Surrogate-model predictions

compound; system; functional; result
4H-SiC; complex of K at an interstitial site and one Mg atom in place of a host Si atom at nearest-neighbour separation; ML-estimated HSE06; binding energy in the neutral charge state 3.46 eV
theta-Al2O3; complex of Ta substituting for Al and an extra, interstitial H atom; surrogate HSE06; charge-conserving binding energy for Ta_Al(+2) + H_i(+1) → Ta_Al–H_i(+3) -1.01 eV
polar orthorhombic HfO2; Ti on Hf's site next to interstitial Mn; ML-predicted HSE06; binding energy (positive if they attract) (Fermi level at the conduction band's bottom) -0.32 eV